Estimated by a model fitted to DFT

estimated HSE gives a F interstitial defect neighboring B at the Si position in 4H-CSi (P6₃mc) a binding energy E_b (positive means attraction) for neutral pair from neutral constituents of 3.51 eV.
ML-HSE predicts that Li at the B position neighboring Be at the B position in hexagonal BN has a binding energy E_b (positive means attraction) for Be_B (q = -1) + Li_B (q = +1) → (Be_B-Li_B) (q = 0) of 1.71 eV.